Formula  Symmetry  System  Theory  Result
Fe₃Pd₈  Cmmm, No. 65  -  ML-r2SCAN  Im ε_inter at ħω = 2 eV 25.7
monoclinic perovskite lanthanum vanadite  -  -  ML-r2SCAN+U  speed of sound (transverse waves) 3.49 km s⁻¹
CaAgW₂O₈  P1̄, No. 2  at 300 K  ML-r2SCAN  frequency at which the normalised accumulated lattice thermal conductivity reaches 50% 52.8 cm^-1
CaDy₂TiO₆  R3, No. 146  -  ML-r2SCAN  highest zone-centre LO frequency 698 cm^-1
Ca₂MgRh₅Si₂  P4/mbm, No. 127  -  ML-r2SCAN  optical dielectric constant (real part, 633 nm) -2.6
iridium tetrafluoride (IrF₄)  Fdd2, No. 43  -  ML-r2SCAN  vibrational Helmholtz free energy at 298 K 23 meV atom⁻¹
Sm₃GaAs₂S₃  P3̄1c, No. 163  -  ML-r2SCAN+rVV10  longitudinal sound velocity 4.62 km s⁻¹
CaV₃S₈  P2₁/m, No. 11  -  ML-r2SCAN  cohesive energy 4.46 eV/atom
TiFeRhZn  I-4m2  -  ML-r2SCAN  density of states at the Fermi energy including spin-orbit interaction 0.489 per eV per atom
Ag₂SnTe₂S  Cmc2₁, No. 36  -  ML-r2SCAN+rVV10 shifted to the HSE06 gap  direct absorption onset at α = 10 μm⁻¹ 1.56 eV
V₄SnGeN₂  P6̄m2, No. 187  -  ML-r2SCAN  Im ε_inter at ħω = 1 eV 41.6
Ag₂₄RhTi₃Mo₄Se₃₂  I4̄2m, No. 121  -  ML-r2SCAN  net magnetization 0.012 T